Estimated by a model fitted to DFT

At the estimated HSE06 level, the (N_O + Cd_Hf) complex in monoclinic HfO₂ shows a complex binding energy for neutral defects (positive if bound) of 3.07 eV.
At the ML-estimated HSE06 level, the (Oᵢ + S_O) complex in HfO₄Si in I4₁/amd shows a complex binding energy for E_F at the VBM (positive if bound) of 2.22 eV.